Te₆₄Sb₁₅Ge₁₅Se₆ glass; ML-hybrid DFT (HSE06) (remark: a learned potential made the glass); predicted gap without tail states 1.25 eV